Cl₂Cs₂F₄Ru (C2/m); ML-r²SCAN; estimated E_g (direct) 0.8 eV
CoO₄Ti (I4₁md); ML-r2SCAN+U; estimated E_g (direct) 0.6 eV
LiHg2BS4 (I-4); ML-HSE; estimated E_g (direct) 2.3 eV
B₂NiO₆Ti (R3̄); ML-r²SCAN; estimated E_g (direct) 2.5 eV